Estimated by a model fitted to DFT

Calculations on a complex of a single Cu interstitial and one Be atom in place of a host Al atom at nearest-neighbour separation in sapphire (Al2O3) with ML-estimated HSE06 yield a binding energy of the +2 complex of 1.74 eV.
With ML-predicted HSE06, we obtain for the nearest-neighbour pair of the S_O substitutional defect and the H_i defect in bixbyite In2O3 a binding energy (positive if they attract) (Fermi level at the conduction band's bottom) of 0.15 eV.
Calculations on Re occupying one Zr site with a single Nb atom replacing Zr as its nearest neighbour in monoclinic ZrO2 with ML-estimated HSE06 yield a binding energy (attraction positive) for Nb_Zr(0) + Re_Zr(0) → Nb_Zr–Re_Zr(0) of 0.15 eV.
With ML-estimated HSE06, we obtain for a complex of a N atom occupying an O site and P in place of one O atom in HfZrO4 (Pc) (an ordered alloy) a binding energy of the +2 complex of 2.21 eV.
Calculations on a Na_i interstitial beside Bi on the Si site in c-Si with ML-HSE06 yield a defect-pair binding energy for Bi_Si(+1) + Na_i(+1) → Bi_Si–Na_i(+2) of -0.34 eV.
With ML-HSE06, we obtain for substitutional Mo on the In site and Mo on the In sublattice side by side in zinc-blende InP a binding energy (positive if they attract) (Mo_In(+1) + Mo_In(+1) → Mo_In–Mo_In(+2)) of 0.06 eV.
With ML-estimated HSE06, we obtain for a Be_Si substitution paired with Mg substituting for C in 4H-SiC (remark: shallow levels aren't counted) an energy of the +1/0 transition above the valence band top of 0.73 eV.
Calculations on one As atom in place of a host O atom adjacent to As on the O sublattice in alpha-SnO (P4/nmm) with ML-estimated HSE06 yield a binding energy (positive if they attract) (between neutral defects) of 0.78 eV.
Calculations on the Al_La-C_La pair in hexagonal La2O3 with surrogate HSE06 (remark: shallow levels aren't counted) yield a transition level above valence band (-3/-5) of 4.38 eV.
Calculations on substitutional silicon on the oxygen sublattice beside aluminum at a hafnium site in monoclinic HfO2 with ML-HSE06 (remark: shallow levels aren't counted) yield a transition level above valence band (-1/-2) of 3.81 eV.
With surrogate HSE06, we obtain for the 1NN complex of Br at a site normally held by N with a vacancy on the Al sublattice in 2H-AlN (remark: shallow levels aren't counted) a ε(0/-1) measured down from the conduction band edge of 2.95 eV.
Calculations on Be substituting for Cd adjacent to the As_Te substitutional defect in zinc-blende CdTe with ML-predicted HSE06 yield a pair binding energy for a Fermi level at mid-gap of 0 eV.